Surrogate-model predictions

Task: estimate the ML-predicted HSE06 result for Sc on Mg's site next to Sr on Mg's site in rock-salt MgO.
Answer: E_B (neutral) 0.08 eV

Q: What does estimated HSE06 give for Ag on Zr's site next to B on Zr's site in m-ZrO2?
A: The binding energy of the complex formed via Ag_Zr(-3) + B_Zr(-1) → Ag_Zr–B_Zr(-4) is 0.22 eV.

Task: estimate the ML-predicted HSE06 result for a nearest-neighbor pair of substitutional phosphorus on the tellurium sublattice and beryllium replacing a cadmium atom in cubic CdTe (remark: shallow levels aren't counted).
Answer: transition level above valence band (+1/-1) 0.21 eV

Q: What does ML-predicted HSE06 give for C in place of one O atom paired with a K atom at an interstitial site in monoclinic HfO2 (space group P21/c) (remark: shallow levels aren't counted)?
A: The E(+7/+5) − E_VBM is 1.79 eV.